Estimates, from a fitted model

For each compound: ML-estimated average volume per atom [Å³]; ML-estimated Debye characteristic temperature [kelvins]
K6Ge2Se7 32.1 180
BiTaS₄ 22.6 200
La₄B₄I₅ 27.5 190
Ca₃Be₂PBr₇ 27.1 200
Br5C3FeOS2 25.7 150
Na₂NiYF₇ 12.76 400
V₂MoPbO₈ 13.18 320
Cr₁.₉₆Ta₀.₀₄B₃ [No. 63] 8.11 890